Calculated results with some random noise added

According to approximate HSE06, the vacancy–fluorine complex (V_O–F_O) in alpha-quartz silica (space group P3221, #154) has a binding energy E_b (Fermi energy at mid-gap, positive = bound) of 0.58 eV.
According to approximate HSE06, the vacancy–oxygen complex (V_N–O_N) in β-silicon nitride (space group P63/m, #176) (remark: the host may rearrange around O_N–v_N(-3); the host may rearrange around O_N(-1)) has a binding energy E_b (O_N⁻¹ + V_N⁻² → (O_N–V_N)⁻³, positive = bound) of 0.94 eV.
At the approximate HSE06 level, Be on Ga's site next to In on Ga's site in β-Ga2O3 (space group C2/m) shows a binding energy E_b (Be_Ga⁰ + In_Ga⁰ → (Be_Ga–In_Ga)⁰, positive = bound) of 0.14 eV.
At the approximate HSE06 level, the yttrium–germanium complex (Y_La–Ge_La) in hexagonal lanthanum oxide (space group P-3m1, #164) (remark: Ge_La–Y_La(-1) has rearranged away from the named sites; the host may rearrange around Ge_La–Y_La(-1)) shows a binding energy E_b (Ge_La⁻¹ + Y_La⁰ → (Ge_La–Y_La)⁻¹, positive = bound) of 0.5 eV.
At the approximate HSE06 level, the oxygen–carbon complex (O_i–C_Si) in 4H-silicon carbide (remark: C_Si–O_i(+1) can rearrange into a lower defect; C_Si–O_i can rearrange into a lower defect) shows a binding energy E_b (C_Si⁰ + O_i⁺¹ → (C_Si–O_i)⁺¹, positive = bound) of 1.77 eV.
According to approximate HSE06, the fluorine–strontium complex (F_i–Sr_Zr) in m-zirconia (remark: Sr_Zr–F_i can rearrange into a lower defect; F_i can rearrange into a lower defect) has a binding energy E_b (Sr_Zr⁻² + F_i⁻¹ → (Sr_Zr–F_i)⁻³, positive = bound) of 0.44 eV.
According to approximate HSE06, the tin–lithium complex (Sn_Ga–Li_Zn) in IGZO (InGaZnO4) (space group P2/m, #10) (ordered alloy structure) has a binding energy E_b (Li_Zn⁰ + Sn_Ga⁺¹ → (Li_Zn–Sn_Ga)⁺¹, positive = bound) of 0.46 eV.
At the approximate HSE06 level, the yttrium–gallium complex (Y_Zr–Ga_Hf) in HZO (HfZrO4) (space group Pc, #7) (ordered alloy structure) (remark: the host may rearrange around Ga_Hf–Y_Zr(+1); the host may rearrange around Ga_Hf(+1)) shows a binding energy E_b (Ga_Hf⁺¹ + Y_Zr⁰ → (Ga_Hf–Y_Zr)⁺¹, positive = bound) of 1.16 eV.
According to approximate HSE06, the vacancy–zinc complex (V_As–Zn_Ga) in ZB gallium arsenide (remark: v_As can rearrange into a lower defect) has a binding energy E_b (neutral pair from neutral constituents, positive = bound) of 1.64 eV.
At the approximate HSE06 level, a vacancy of Ga next to interstitial H in wurtzite GaN (space group P63mc) shows a binding energy E_b (V_Ga⁻¹ + H_i⁺¹ → (V_Ga–H_i)⁰, positive = bound) of 3.25 eV.
At the approximate HSE06 level, the nitrogen–magnesium complex (N_B–Mg_B) in h-boron nitride (space group P63/mmc, #194) shows a binding energy E_b (Mg_B⁻¹ + N_B⁺¹ → (Mg_B–N_B)⁰, positive = bound) of 1.86 eV.
According to approximate HSE06, the phosphorus–gallium complex (P_Si–Ga_Si) in c-silicon has a binding energy E_b (neutral pair from neutral constituents, positive = bound) of 2.15 eV.